Estimates, from a fitted model

# ML-estimated modulus of compression [GPa]; ML-estimated highest phonon frequency [wavenumbers]
DyAgS₂: 63 288
Gd₃AlO₆: 145 734
Ge6S: 57 331
Hf0.3Bi0.7F3.3: 51 569
Al₅Cu: 89 343
RhS: 165 365
Yb₃Co: 31.5 163
Ga₂SiMo₃: 204 404
CaZrMo₃O₁₂: 58 989
Rb₂Ce(PO₄)₂: 47.3 1103
NiSnSb2: 73 210
YYbTe₃ (No. 63): 43.2 170
VSi: 176 493
Fe(CAu)₂: 132 973
Cs₀.₀₅Rb₀.₉₅F: 27.7 172
Sr2Bi2SO8: 55 1034